Estimates from a network trained on simulations for real and hypothetical materials (not simulated directly)

Compound, Space group, Method, Remark, Result
CaMo₂O₆Os, "Fm3̄m, #225", ML-r2SCAN, -, bulk modulus B 219 GPa
amorphous Si₀.₆₅B₀.₃₅O₀.₈₀₁N₀.₆₈₃, -, ML-r²SCAN+rVV10, a learned potential made the glass, elastic modulus 117 GPa
amorphous Ge38Si9Se53, -, ML-r²SCAN+rVV10, a learned potential made the glass, volumetric mass density 4.42 g/cm^3
amorphous In16P17Sb17Al50, -, ML-r²SCAN with HSE06's shift, a learned potential made the glass; this method failed a lab check, estimated Tauc optical gap 1.33 eV
IrGa contact to GaN(101̄0), -, ML-r2SCAN, -, interface energy 1.24 J m-2
O₂Ti(101̄4) slab, "P3₁21, #152", ML-r2SCAN, -, E_surf 0.96 J m-2
C₁₄H₁₄O₃(001) slab, "P1̄, #2", ML-r²SCAN+rVV10, -, ionisation energy 5.15 eV
Mg4As2P, I-42d, ML-r²SCAN+rVV10, -, E_f -0.60 eV/atom